formula & symmetry & system & theory & remark & result \\
\hline
Al$_{3}$Sr/ZrO$_{2}$ gate stack & - & - & ML-r2SCAN meta-GGA & a learned potential made the glass & work of adhesion W$_{ad}$ for rigid separation 1.96 J/m2 \\
Y3Ni on amorphous ZrO2 & - & - & ML-r2SCAN meta-GGA & a learned potential made the glass; this method failed a lab check & WF_eff 3.58 eV \\
hexagonal CuAlO$_{2}$(10$\bar{1}$0)/ZnSiN$_{2}$(010) junction & - & - & ML-r2SCAN+rVV10 & this method failed a lab check & interfacial work of separation 1.24 J/m2 \\
SrZr$_{0.5}$Sn$_{0.5}$O$_{3}$/SrZrO$_{3}$ heterostructure, (001) orientation, at the in-plane lattice constant of CaZrO$_{3}$ & - & - & an ML model of a dielectric-dependent hybrid+SOC & this method failed a lab check & VBO (first layer relative to the second layer) -0.20 eV \\
cubic germanium diselenide(221) surface & Pa$\bar{3}$ & - & ML-r2SCAN+rVV10 & - & γ$_{surf}$ 0.16 J/m2 \\
melt-quenched amorphous 39.2Ga$_{2}$O$_{3}$·27.5In$_{2}$O$_{3}$·16.7ZnO·16.7SiO$_{2}$ & - & - & ML-r2SCAN+rVV10 & a learned potential made the glass & per-atom formation energy -2.01 eV/atom \\
hexagonal Sr$_{7}$MgGa$_{2}$Au$_{3}$ & P$\bar{6}$m2 & - & ML-r2SCAN meta-GGA & - & plasma frequency 2.30 eV \\
Cs2Be2ZnSnSb4 & C222 & temperature: 300 & ML-r2SCAN meta-GGA & - & κ$_{L}$ (avg., isotopically pure, 300 K, r2SCAN-BTE) 1.63 W/mK \\
tetragonal CaNiPd$_{6}$ & P4/mmm & - & ML-GGA-PBEsol & - & electrical resistivity at 300 K 21.0 uOhm cm \\
triclinic C$_{8}$H$_{14}$N$_{6}$S$_{2}$Zn(1$\bar{1}$1) surface & P$\bar{1}$ & - & ML-r2SCAN+rVV10 & - & E$_{vac}$ − E$_{VBM}$ 5.90 eV \\
Ba$_{4}$As$_{2}$O(001)/MgF$_{2}$(100) heterojunction & - & - & ML-r2SCAN+rVV10 with HSE06 band edges & - & VBO (film relative to the substrate) 6.67 eV \\
monoclinic SrGe$_{3}$Se$_{4}$ & Pm & - & ML-r2SCAN+rVV10 & - & conduction-band effective mass 0.31 m0 \\
amorphous Si81Zr19 oxynitride with 67% N & - & - & ML-r2SCAN meta-GGA & a learned potential made the glass & low-frequency dielectric constant 10.2 \\
monoclinic Ba$_{3}$Fe$_{2}$CoF$_{15}$ & P2$_{1}$/c & - & ML-HSE06 hybrid DFT & - & predicted band-gap energy 4.01 eV \\
LiNaMnSnSe4 & C2/c & - & ML-r2SCAN+rVV10 & - & predicted band-gap energy 0.62 eV \\
melt-quenched amorphous 82.4ZrO$_{2}$·17.6Nb$_{2}$O$_{5}$ & - & - & ML-r2SCAN+rVV10 & a learned potential made the glass & tensile modulus 121 GPa \\
RbCeF5 & I-42d & - & ML-r2SCAN meta-GGA & - & conduction-band effective mass 48 m0 \\
tetragonal Ca$_{14}$Mg$_{2}$Cu$_{7}$HgF$_{48}$ & P4$_{2}$/mnm & - & ML-r2SCAN+U and HSE06 & - & electronic contribution to the dielectric constant 2.15 \\
CaIn2O4 & Fd-3m & V on Ca's site, in the growth that favours it most & ML-r2SCAN with HSE06 band edges & further charges may be stable & E$_{form}$ (E$_{F}$ at midgap) -0.60 eV \\
interface between Fe(110) and B-ended W$_{2}$B(001) (CuAl2 type) & - & - & ML-r2SCAN+rVV10 & this method failed a lab check & interfacial work of separation 4.90 J/m2 \\
Sn3Te4 & Pm-3m & - & ML-r2SCAN meta-GGA & - & rigidity modulus 12.7 GPa \\
HgZn17IrS18 & Pmn21 & (010) surface & ML-RPBE & - & DFT (RPBE) adsorption energy for H* -0.18 eV \\
orthorhombic zirconium nickel tin(100) surface & Pnma & - & ML-r2SCAN meta-GGA & - & *CO adsorption energy ΔE from r2SCAN -2.30 eV \\
1L MoSSe (S side down) in contact with RuAl(110) & - & - & ML-r2SCAN+rVV10 with HSE06 band edges & this method failed a lab check & electron barrier height 0.67 eV \\